According to ML-r2SCAN+rVV10, MnAl2Te4 (space group I-42m) has a direction-averaged coefficient of linear thermal expansion (CLTE) at 300 K of 7.3 ppm/K. According to ML-r2SCAN meta-GGA, ZrSc2Ge3 (space group C2/m) has a direction-averaged coefficient of linear thermal expansion (CLTE) at 300 K of 10.3 ppm/K. At the ML-r2SCAN, quasi-harmonic to first order level, ZnCu2Ni7IrRh3 (space group P-4m2) shows an α_V/3 at 300 K (r2SCAN) of 10.9 ppm/K. According to ML-r2SCAN meta-GGA, GdIG (Gd3Fe5O12) has a direction-averaged coefficient of linear thermal expansion (CLTE) at 300 K of 7.8 ppm/K. According to ML-r2SCAN meta-GGA, CsCaAs (space group P4/nmm) has a direction-averaged coefficient of linear thermal expansion (CLTE) at 300 K of 19.0 ppm/K. At the ML-r2SCAN+rVV10 level, Tm6YS8 (space group Fm-3m) shows a direction-averaged coefficient of linear thermal expansion (CLTE) at 300 K of 10.1 ppm/K. According to ML-r2SCAN, quasi-harmonic to first order, Ba6PdIn (space group C2/m) has an α_V/3 at 300 K (r2SCAN) of 18.9 ppm/K. At the ML-r2SCAN+U level, LaAuO3 (space group Pbcm) shows a direction-averaged coefficient of linear thermal expansion (CLTE) at 300 K of 8.0 ppm/K. According to ML-r2SCAN meta-GGA, CoRh2S4 (space group Fd-3m) has a direction-averaged coefficient of linear thermal expansion (CLTE) at 300 K of 6.8 ppm/K. At the ML-r2SCAN+rVV10 level, Cd2Ga2Se5 (space group C2/m) shows a direction-averaged coefficient of linear thermal expansion (CLTE) at 300 K of 10.8 ppm/K. According to ML-r2SCAN meta-GGA, CaGe2O5 (space group Pbam) has a direction-averaged coefficient of linear thermal expansion (CLTE) at 300 K of 7.0 ppm/K. According to ML-r2SCAN+rVV10, In3GaSb4 (space group P-43m) has a direction-averaged coefficient of linear thermal expansion (CLTE) at 300 K of 5.9 ppm/K. At the ML-r2SCAN, quasi-harmonic to first order level, Zn6As (space group P4/mmm) shows an α_V/3 at 300 K (r2SCAN) of 24.9 ppm/K. According to ML-r2SCAN meta-GGA, Sr3Ce2HfP6 (space group C2/m) has a direction-averaged coefficient of linear thermal expansion (CLTE) at 300 K of 10.7 ppm/K. At the ML-r2SCAN, quasi-harmonic to first order level, Co3GaO (space group Pm-3m) shows an α_V/3 at 300 K (r2SCAN) of 12.7 ppm/K. At the ML-r2SCAN+rVV10 level, SnGa2Te4 (space group R-3m) shows a direction-averaged coefficient of linear thermal expansion (CLTE) at 300 K of 12.3 ppm/K. At the ML-r2SCAN meta-GGA level, RbLiMg6W2N2O18 (space group P-1) shows a direction-averaged coefficient of linear thermal expansion (CLTE) at 300 K of 16.5 ppm/K. At the ML-r2SCAN, quasi-harmonic to first order level, Cr4O7 (space group P-1) shows an α_V/3 at 300 K (r2SCAN) of 5.9 ppm/K. At the ML-r2SCAN, quasi-harmonic to first order level, Y4MnGa12 (space group Im-3m) shows an α_V/3 at 300 K (r2SCAN) of 16.6 ppm/K. At the ML-r2SCAN, quasi-harmonic to first order level, Ti2CrGa (space group F-43m) shows an α_V/3 at 300 K (r2SCAN) of 11.5 ppm/K. According to ML-r2SCAN+rVV10, FeSe (space group P4/nmm) has a direction-averaged coefficient of linear thermal expansion (CLTE) at 300 K of 14.6 ppm/K. According to ML-r2SCAN, quasi-harmonic to first order, RhAlO3 (space group P6322) has an α_V/3 at 300 K (r2SCAN) of 5.1 ppm/K. According to ML-r2SCAN meta-GGA, Mn3InN (space group Pm-3m) has a direction-averaged coefficient of linear thermal expansion (CLTE) at 300 K of 13.0 ppm/K. At the ML-r2SCAN, quasi-harmonic to first order level, PtInF6 (space group P-1) shows an α_V/3 at 300 K (r2SCAN) of 17.2 ppm/K.